In(001)/1L HfSe₂
functional: ML-r²SCAN+rVV10
unrelaxed work of separation: 0.43 J/m²